# Predictions of a model fitted to DFT for materials that may not exist (not simulated directly)

Compound  Functional  Remark  Ideal work of separation [J m-2]
hexagonal SrAg5 (11-21)/double perovskite Ca3WO6 (010) stack  ML-r2SCAN+rVV10  this method failed a lab check  1.07
hexagonal LaZn5 (11-21)/cubic CoAl (110) stack  ML-r2SCAN+rVV10  this method failed a lab check  3.01
orthorhombic ThS2 (001)/sillenite Bi12SiO20 (110) stack  ML-r2SCAN+rVV10  this method failed a lab check  1.11
η′-Cu6Sn5 (001)/β-TeO3 (12-32) stack  ML-r2SCAN+rVV10  this method failed a lab check  3.08
F-43m ErNiSb(110) on P2/c GdTaO4(001)  ML-r2SCAN+rVV10  this method failed a lab check  1.26
kesterite Cu2ZnSnS4 (100)/cubic ScN (100) stack  ML-r2SCAN+rVV10  this method failed a lab check  0.57
monoclinic CuAl (001)/cubic Si (110) stack, coincidence cell 3  ML-r2SCAN+rVV10  this method failed a lab check  2.45
hexagonal NiAs (10-10)/hexagonal VP (10-10) stack  ML-r2SCAN+rVV10  this method failed a lab check  1.65
Fddd RuAl2(001) on P21/m PbTi3O7(100)  ML-r2SCAN+rVV10  this method failed a lab check  1.03
I4/mmm In(110) on P4/mmm FePt(001)  ML-r2SCAN+rVV10  this method failed a lab check  2.89
cubic LaMg (100)/trigonal Si3N4 (10-10) stack  ML-r2SCAN+rVV10  this method failed a lab check  3.39
rhombohedral RbDyS2 (10-14)/hexagonal MoN (11-20) stack  ML-r2SCAN+rVV10  this method failed a lab check  1.36
orthorhombic ScSi (001)/hexagonal InN (0001)A stack  ML-r2SCAN+rVV10  this method failed a lab check  2.72
hexagonal Pt2B (10-10)/marcasite-type OsSb2 (010) stack, coincidence cell 2  ML-r2SCAN+rVV10  this method failed a lab check  2.07
bcc V (110)/monoclinic LaTaO4 (001) stack  ML-r2SCAN+rVV10  this method failed a lab check  2.10
cubic ScPt3 (111)/L12 HfIr3 (111) stack  ML-r2SCAN+rVV10  this method failed a lab check  5.26
fcc Al (100)/cubic LaPb3 (110) stack  ML-r2SCAN+rVV10  this method failed a lab check  1.48
cubic TaN (100)/orthorhombic Na2PtO2 (001) stack  ML-r2SCAN+rVV10  this method failed a lab check  0.86
cubic SrN2O6 (110)/C15 LuIr2 (100) stack, coincidence cell 3  ML-r2SCAN+rVV10  this method failed a lab check  2.26
cubic ScF3 (100)/orthorhombic PbZrO3 (001) stack  ML-r2SCAN+rVV10  this method failed a lab check  1.43
rhombohedral KBrO3 (11-20)/rhombohedral GeSb2Te4 (0001) stack  ML-r2SCAN+rVV10  this method failed a lab check  0.22
cubic Xe (100)/trigonal SnSe2 (0001) stack  ML-r2SCAN+rVV10  this method failed a lab check  0.16
Aea2 Si2CN4(100) on Fm-3m LaS(100)  ML-r2SCAN+rVV10  this method failed a lab check  1.48
monoclinic As2Te3 (100)/rhombohedral KLaS2 (0001) stack  ML-r2SCAN+rVV10  this method failed a lab check  0.20